ML estimates for materials that may not exist (not simulated directly):

| Compound | Symmetry | System | Theory | Result |
|---|---|---|---|---|
| KErCoO3 | Cmcm, orthorhombic | - | ML-r2SCAN+U shifted to the HSE06 gap | refractive index at 589 nm 1.86 |
| Zn2P2O6 | R-3, rhombohedral | at 300 K | ML-r2SCAN+rVV10 | median lifetime (heat carriers) 6.6 ps |
| Ca4ScN4 | P-1 | - | ML-r²SCAN | elastic constant (C13) 55 GPa |
| HgFe(SON)4 | I-4, tetragonal | - | ML-r²SCAN | log moment slope with log volume 0.02 |
| Sc5Cu4As6 | Immm, orthorhombic | - | ML-r²SCAN | daylight through a 10 nm film 25.1 % |
| Zn5SeTe4 | P3m1, trigonal | - | ML-r²SCAN | size of hydrostatic d 0.52 pC/N |
| NaHg4 | P-4m2 | - | ML-r²SCAN | plasmonic quality −ε1/ε2 at 633 nm 0.45 |
| KVBi2O6 | Cmc2_1, orthorhombic | - | ML-r²SCAN | density 5.99 g/cm³ |
| Ag2SiS3 | Cmc21 | - | ML-HSE06+D3 | estimated least direct gap 2.78 eV |
| Ba3Pd4In2 | C2/m, monoclinic | - | ML-r2SCAN+rVV10 | elastic constant (C13) 32 GPa |
| MgNb2S4 | Pnnm | - | ML-r²SCAN | estimated gap slope with log volume -0.62 eV |
| CsKSr2As2 | P4mm, tetragonal | - | ML-r²SCAN | r2SCAN gap without the coupling 1.54 eV |